Crystal & Functional & Remark & E [GPa] \\
\hline
non-crystalline Ga0.71Si0.16Al0.13O1.58 & ML-r2SCAN+rVV10 & a learned potential made the glass & 106 \\
non-crystalline C3H2 (mass density 1.858 g cm⁻³) & ML-r2SCAN+rVV10 & a learned potential made the glass & 130 \\
non-crystalline Ta0.06As0.19S0.75 & ML-r2SCAN+rVV10 & a learned potential made the glass & 13.4 \\
non-crystalline Si–B (65 at.% Si and 35 at.% B, mass density 2.318 g cm⁻³) & ML-r2SCAN+rVV10 & a learned potential made the glass & 137 \\
amorphous Mo46Sn40W14 oxide & ML-r2SCAN+rVV10 & a learned potential made the glass & 57 \\
non-crystalline Ge0.03Sb0.35Se0.62 & ML-r2SCAN+rVV10 & a learned potential made the glass & 18.9 \\
amorphous Al57B33Na6Si4 oxide & ML-r2SCAN+rVV10 & a learned potential made the glass & 95 \\
non-crystalline Ga0.2Hf0.15Ge0.59Se0.06 & ML-r2SCAN+rVV10 & a learned potential made the glass & 85 \\
a-Ta0.76Cu0.22Ni0.02 & ML-DFT (r2SCAN) & a learned potential made the glass; the modulus is about 15% above a fully relaxed glass's & 133 \\
non-crystalline Hf0.48La0.32Ti0.13B0.07O1.8 & ML-r2SCAN+rVV10 & a learned potential made the glass & 108 \\
non-crystalline Ca0.87La0.13O1.06 & ML-r2SCAN+rVV10 & a learned potential made the glass & 68 \\
amorphous Si51H40N9 at 1.725 g/cm³ & ML-r2SCAN+rVV10 & a learned potential made the glass & 44.6 \\